ML-r2SCAN+rVV10 gives amorphous Al57Si39La4 oxide (remark: a learned potential made the glass) a dens. of 2.92 g/cm3.